# Predictions of a model fitted to DFT for materials that may not exist (not simulated directly)

ML-r2SCAN+rVV10 with HSE06 band edges run on monolayer PtS2 on Ta(110) (remark: this method failed a lab check) finished: electron injection barrier = 1.95 eV
ML-r2SCAN+rVV10 with HSE06 band edges run on ZrTe2–PbI2 monolayer interface (remark: this method failed a lab check) finished: electron injection barrier = 0.80 eV